Estimates, from a fitted model

Each compound, then its ML-estimated energy gap [electronvolts]
Gd₀.₇Y₀.₃N | 1.34
FeGa₂.₇₉Al₀.₂₁ | 0.40
Na6AsClO5 | 4.38
K₂Cd(SO₃)₂ | 5.28
LiYbTe₂O₈ | 3.56
Sr₀.₉Cd₀.₁S | 3.83
Tl₂Hg₃O₄ | 2.02
Hg₃O₈Rb₂Sn₂ | 2.72
Cs₃Zr₂Cu₃S₇ | 1.99
Ca₀.₉₅Zn₀.₀₅S | 4.42
Li₃FeN₄ | 1.75
Cu₀.₄₂Bi₂Se₂.₉₅S₀.₀₅ | 0.63
Cd₁₂Si₁₇(B₄O₂₉)₂ | 5.35
trigonal ScAgP₂Se₅.₆₄S₀.₃₆ [No. 163] | 1.61
Li₀.₃₇₅Na₀.₁₂₅SiPb₁.₇₅S₄ | 2.23
GeBiBS4 | 1.95
CsCeSeS | 2.43
Cu₀.₉₅Ag₀.₀₅RhGeS₄ | 1.02
Cl₄Cs₂I₂Pb | 2.16
Nd₂VNiO₆ | 0.70
Bi₁.₉₆B₀.₀₄O₃ | 3.00
CuSb1.02As0.01Se1.81O0.0015S0.1485 | 1.07
SrY₂PdO₅ | 2.47
Cd₀.₉₇Co₀.₀₃S | 2.50
orthorhombic FeSiN₂ [No. 33] | 2.15
Sr₅Ce₃Al₄Ag₃S₁₇ | 2.43
monoclinic La₁.₄₉Bi₀.₅₁S₃ [No. 12] | 1.51
Ag2O4Te | 2.08
Ba₂ClN | 2.01
Mg₀.₀₄Ga₁.₉₆O₃ | 5.05
barium phosphide | 1.09
Li₃HoF₆ | 10.65